Surrogate-model predictions

| Compound | Symmetry | System | Method | Result |
|---|---|---|---|---|
| monoclinic gallium oxide | - | P–Hf complex (PO–HfGa) | ML-estimated HSE06 | pairing energy (energy cost of separating the pair) for (Hf_Ga–P_O)⁴⁺ formed from Hf_Ga⁺ + P_O³⁺ -1.41 eV |
| rutile germanium dioxide | P42/mnm | vacancy–Nb complex (VO–NbGe) | ML-predicted HSE06 | pairing energy (energy cost of separating the pair) for (Nb_Ge–V_O)³⁺ formed from Nb_Ge⁺ + V_O²⁺ -0.7 eV |
| wurtzite aluminum nitride | P63mc | Ta–Si complex (TaAl–SiAl) | ML-predicted HSE06 | pairing energy (energy cost of separating the pair) for (Si_Al–Ta_Al)⁰ formed from Si_Al⁺ + Ta_Al⁻ 0.95 eV |
| monoclinic HfO2 | P21/c | Fe on Hf's site next to W on Hf's site | estimated HSE06 | pairing energy (energy cost of separating the pair) for Fermi level at the host's own trapped hole's level -0.4 eV |
| wurtzite zinc oxide | - | Se–N complex (SeO–NO) | surrogate HSE06 | pairing energy (energy cost of separating the pair) for (N_O–Se_O)⁺ formed from N_O⁺ + Se_O⁰ 0.82 eV |
| cubic indium oxide | - | Hf–Br complex (HfIn–BrO) | ML-HSE06 | pairing energy (energy cost of separating the pair) for neutral pair from neutral constituents -0.55 eV |
| anatase TiO2 | I41/amd | Fe on Ti's site next to N on O's site | ML-HSE06 | pairing energy (energy cost of separating the pair) for neutral pair from neutral constituents 0.91 eV |
| diamond-cubic germanium | Fd-3m | Bi–vacancy pair (VGe–BiGe) | surrogate HSE06 | pairing energy (energy cost of separating the pair) for (Bi_Ge–V_Ge)⁰ formed from Bi_Ge⁺ + V_Ge⁻ 1.33 eV |